ML-r²SCAN+rVV10 predicts that a-Ni–Si (72 at.% Ni and 28 at.% Si, ρ = 2.567 g/cm³) (remark: a learned potential made the glass) has a Young's modulus of 172 GPa. ML-r²SCAN+rVV10 gives non-crystalline InAlGaZnOx (In:Al:Ga:Zn = 47:34:15:4) (remark: a learned potential made the glass) a Young's modulus of 117 GPa.